a-Si$_{14.1}$P$_{10.8}$Y$_{8.8}$O$_{62.4}$N$_4$ by ML-r2SCAN+rVV10 (remark: a learned potential made the glass) → formation energy -2.94 eV/atom
film of Ta$_{0.9}$Nb$_{0.1}$O$_{2.5}$ on single-layer WSe$_2$ by ML-r2SCAN with hybrid band edges (remark: a learned potential made the glass; this method failed a lab check) → electron barrier 0.10 eV
DyAgTe2 [P-421m], Tm on Ag's site by ML-HSE06 (remark: further charges may be stable; 4f levels left out) → transition level above valence band (+1/0) 1.40 eV
GaAs/Al$_{0.5625}$Ga$_{0.4375}$As$_{0.5625}$P$_{0.4375}$ heterojunction on a (001) GaP substrate by ML-HSE06 + spin-orbit coupling (remark: this method failed a lab check) → electron barrier from the first layer into the second -0.24 eV
a-Se-Ge-As (21 at.% Ge and 19 at.% As, balance Se) by ML-HSE06 (remark: a learned potential made the glass) → estimated gap without tail states 2.24 eV
Os(0001) on a NaTaO$_3$(010) substrate by ML-r2SCAN+rVV10 with HSE06 band edges → electron barrier 0.67 eV
a-Sb-S-As-Si-Te (33 at.% S, 14 at.% As, 7 at.% Si and 5 at.% Te, balance Sb) by ML-r2SCAN+D3 (remark: a learned potential made the glass) → formation energy -0.14 eV/atom
orthorhombic Nb$_{12}$InSn$_3$ [Pmmm] by ML-r²SCAN → plasma frequency 2.95 eV
triclinic Hf$_4$GeZn$_7$ [P-1] by ML-r²SCAN → estimated band gap 0.00 eV
monolayer TiS3 on WSi2(110) by ML-r2SCAN+rVV10 → unrelaxed work of separation 1.90 J/m²
a-Si$_{32.4}$B$_{3.9}$Ga$_{3.2}$O$_{30.9}$N$_{29.7}$ by ML-r2SCAN+rVV10 (remark: a learned potential made the glass) → density 2.78 g/cm³
LaIr$_5$/CdSe(10-10) interface by ML-r²SCAN → interface energy -0.60 J/m²
Be2Al6O11 [P-1] by ML-r2SCAN, quasi-harmonic to first order → mean linear thermal expansion at 300 K by r2SCAN 5.7 10⁻⁶/K
hexagonal LuAl$_3$O$_6$ [P6$_3$/m], V$_{\mathrm{Lu}}$[0] defect, Lu-rich by ML-r²SCAN → formation energy 14.72 eV
BiAl0.75Ga0.25O3/BaTiO3 on NaTa0.25Sb0.75O3(001) by an ML model of a dielectric-dependent hybrid + spin-orbit coupling (remark: this method failed a lab check) → hole barrier from the first layer into the second 0.58 eV
monoclinic ZnMnGa$_4$S$_8$ [C2] by ML-r²SCAN (remark: without LO-TO splitting) → highest zone-center phonon frequency 376 cm-1
a-Ba-N-Ta (34 at.% N and 13 at.% Ta, balance Ba, 2.595 g/cm3) by ML-r2SCAN+rVV10 (remark: a learned potential made the glass) → formation energy -0.60 eV/atom
amorphous Hf56Si44 oxynitride with 30% N by ML-r2SCAN with HSE06's shift (remark: a learned potential made the glass; this method failed a lab check) → estimated Tauc gap 4.15 eV
rhombohedral Sr$_2$Al$_3$SiB$_2$ [R3m] by ML-r2SCAN+rVV10 → estimated band gap 0.00 eV
monoclinic KGaTi$_3$O$_8$ [P2/m] by ML-r²SCAN → hole mass 6.3 m_e
Ni$_2$Si/ZnS(110) interface by ML-r²SCAN → interface energy 1.66 J/m²
β-Al$_{0.5}$In$_{0.25}$Ga$_{1.25}$O$_3$/β-(Al$_x$In$_{1-x}$)$_2$O$_3$ (x = 0.75) heterojunction on a (010) β-In$_{0.25}$Ga$_{1.75}$O$_3$ substrate by an ML model of a dielectric-dependent hybrid + spin-orbit coupling (remark: this method failed a lab check) → electron barrier from the first layer into the second 0.60 eV
Hg$_x$Mg$_{1-x}$S (x = 0.0625)/GaAs heterojunction on a (001) GaAs substrate by ML-HSE06 + spin-orbit coupling (remark: this method failed a lab check) → electron barrier from the first layer into the second -0.20 eV
tetragonal Ta$_5$AlAs$_2$ [I4/mcm], (100) facet by ML-PBEsol → work function 4.21 eV
cubic Al$_8$SbAs$_7$ [F-43m], H$_{\mathrm{i}}$ defect by an ML model of the study of a defect (r2SCAN+rVV10, against HSE06's band edges) (remark: further charges may be stable) → defect's formation energy in mid-gap, under the growth that favours it 1.80 eV
amorphous Ta60Zr25Pb15 oxide by ML-r²SCAN (remark: a learned potential made the glass) → static dielectric constant 20.5
Ca2RhSb2 [C2/m], (10-1) surface by ML-r²SCAN → surface energy 0.64 J/m2
monoclinic SrCeMnCrO$_6$ [Pc] by ML-r2SCAN+U+rVV10 → estimated band gap 0.64 eV
AgCuF5 [P-1], (10-1) surface, from the bulk band edges by ML-HSE06 → ionization energy 9.59 eV
orthorhombic MgHfCoPb [Pmn2$_1$] by ML-r²SCAN → shear modulus 35.9 GPa
Si$_{1-x}$Ge$_x$ (x = 0.25)/Si$_{1-x}$Ge$_x$ (x = 0.8125) heterojunction on a (001) Ge substrate by ML-HSE06 + spin-orbit coupling (remark: this method failed a lab check) → hole barrier from the first layer into the second -0.29 eV
Sr2In3GaAs4 [P3m1], (01-13) surface, from the bulk band edges by ML-HSE06 → ionization energy 3.53 eV